compound  symmetry  theory  remark  result
AlMnLaSrO6(100) surface  No. 216  ML-r2SCAN+rVV10  -  ionization potential 4.71 eV
KTa0.75Sb0.25O3/KNbO3 interface (substrate: SrZr0.25Hf0.75O3(001))  -  an ML model of a dielectric-dependent hybrid+SOC  this method failed a lab check  electron barrier from the first layer into the second -0.73 eV
amorphous Zr-doped Nb2O5 (21 cation % Zr)  -  ML-r2SCAN with HSE06's shift  a learned potential made the glass; this method failed a lab check  predicted Tauc gap 4.21 eV
Ni3La/HfO2 interface  -  ML-r2SCAN meta-GGA  a learned potential made the glass  unrelaxed work of separation 2.49 J/m²